Rough figures, taken from calculations and perturbed at random.

For a system consisting of the Zr–O complex (Zr_Ga–O_i) in monoclinic Ga2O3, the approximate HSE06 (2+/+) thermodynamic transition level below the conduction band edge is 3.6 eV.
Next is the Si–Si complex (Si_Ga–Si_Ga) in zinc-blende AsGa (F-43m, No. 216) (remark: at or just beyond a band edge in HSE06), where approximate HSE06 puts the (2+/+) thermodynamic transition level below the conduction band edge at -0.33 eV.
Here the (2-/3-) thermodynamic transition level below the conduction band edge for Cd on Ga's site next to a vacancy of Ga in zinc-blende GaP (F-43m) (remark: Cd_Ga–v_Ga can rearrange into a lower defect) is given by approximate HSE06 as 1.1 eV.
The approximate HSE06 number for the (-/2-) thermodynamic transition level below the conduction band edge of Li on Ga's site in β-Ga2O3 (C2/m) is 2.6 eV.
